## K3Ag3As2 (R-3m), C on As's site
ML-HSE06 results
remark: further charges may be stable
(+/0) level relative to the valence band maximum: 0.26 eV

## non-crystalline GaInZrOx (Ga:In:Zr = 47:29:24)
ML-r²SCAN+rVV10 results
remark: a learned potential made the glass
material density: 5.75 g/cm3

## amorphous Ta40Si34Hf26 oxide
ML-r²SCAN+rVV10 results
remark: a learned potential made the glass
material density: 6.06 g/cm3

## SnSe2 monolayer on an AuIn2(111) electrode
ML-r²SCAN+rVV10 with HSE06 band edges results
remark: this method failed a lab check
electron barrier height: 0.04 eV

## NiAl(110) on top of rutile-structured TiO2(101)
ML-r²SCAN+rVV10 with HSE06 band edges results
electron barrier height: 0.39 eV

## monoclinic Sr2CoSbO6 (P21/c, No. 14)
ML-r²SCAN+U results
electron effective mass m*: 11.3 m_0

## Fm-3m Co(111) on P42/mnm Ti2N(110)
ML-r²SCAN+rVV10 results
remark: this method failed a lab check
interfacial work of separation: 4.19 J m⁻²

## P-4m2 HgCdTe2(001) [zincblende (100)] on Pa-3 RuTe2(100)
ML-r²SCAN+rVV10 results
remark: this method failed a lab check
interfacial work of separation: 0.58 J m⁻²

## Pm-3n W(100) on Pmc21 AlGaN2(010) [wurtzite (10-10)]
ML-r²SCAN+rVV10 with HSE06 band edges results
remark: this method failed a lab check
electron barrier height: 1.72 eV

## body-centered cubic Na(100) on top of monoclinic Ga4GeO8(20-1)
ML-r²SCAN+rVV10 results
remark: this method failed a lab check
interfacial work of separation: 1.06 J m⁻²

## tetragonal Tb2Pd2Ca (P4/mbm, No. 127)
ML-r2SCAN results
B0: 68 GPa

## Li2TiMoO6 (P-31c)
ML-r2SCAN results
B0: 102 GPa

## tetragonal RuTl7Ga8Sb16 (I-42m, No. 121)
ML-HSE06 results
predicted E_gap: 0.00 eV

## tetragonal ordered AlSb0.5P0.5 (I-42d, No. 122)
ML-r²SCAN+rVV10 results
predicted E_gap: 1.50 eV

## WSSe monolayer (Se side down) on an Ir(100) electrode
ML-r²SCAN+rVV10 results
unrelaxed W_sep: 1.41 J m⁻²

## γ-AlH3, (101)-oriented surface, from the bulk band edges
ML-HSE06 results
E_vac − E_VBM: 7.33 eV

## CaBiReO6 (P21), (10-1) surface, from the bulk band edges
ML-HSE06 results
E_vac − E_VBM: 7.58 eV

## tetragonal Ba2Y4CrFeSiSn3 (P-4m2, No. 115)
ML-r2SCAN results
formation enthalpy: -0.55 eV per atom

## non-crystalline HfSiTaZrOx (Hf:Si:Ta:Zr = 39:26:21:14)
ML-r²SCAN+rVV10 results
remark: a learned potential made the glass
material density: 6.57 g/cm3

## CaZnAlSbO6 (P42/n), (100) surface
ML-r²SCAN+U results
surface energy γ: 1.54 J m⁻²

## monoclinic ScNbO4 (C2/m, No. 12)
ML-r²SCAN, quasi-harmonic to first order results
direction-averaged linear expansion coefficient αL(300 K) computed with the r2SCAN functional: 2.8 ppm/°C

## SiO2/HfO2 (amorphous, oxide dipole layer with Ag/Ba = 75/25)
ML-r2SCAN results
remark: a learned potential made the glass; this method failed a lab check; the HfO2 is largely crystalline
gate threshold voltage shift: -1.099 V

## orthorhombic C2H8I10Pt4 (Cmm2, No. 35)
ML-r²SCAN+rVV10 results
electron effective mass m*: 0.69 m_0

## trigonal LaCuTe2 (P3m1, No. 156), (01-11)-oriented surface
ML-r²SCAN+rVV10 results
E_vac − E_VBM: 4.71 eV